Rough figures, taken from calculations and perturbed at random

At the approximate HSE06 level, C on O's site next to Ge on Si's site in α-quartz SiO2 [P3221] (remark: C_O–Ge_Si can rearrange into a lower defect) shows a binding energy of the complex (positive means attraction) for neutral defects of 1.13 eV.
According to approximate HSE06, the vacancy-zirconium pair (v_O–Zr_Hf) in HfO2 [Pca21] has a binding energy of the complex (positive means attraction) for Fermi energy at mid-gap of 0.11 eV.
At the approximate HSE06 level, Al on Si's site next to interstitial H in 4H-SiC [P63mc] shows a binding energy of the complex (positive means attraction) for Al_Si (q = -1) + H_i (q = +1) -> (Al_Si–H_i) (q = 0) of 1.56 eV.
According to approximate HSE06, the vacancy-magnesium pair (v_Al–Mg_Al) in θ-Al2O3 (remark: Mg_Al–v_Al can rearrange into a lower defect) has a binding energy of the complex (positive means attraction) for Mg_Al (q = -1) + v_Al (q = 0) -> (Mg_Al–v_Al) (q = -1) of -0.01 eV.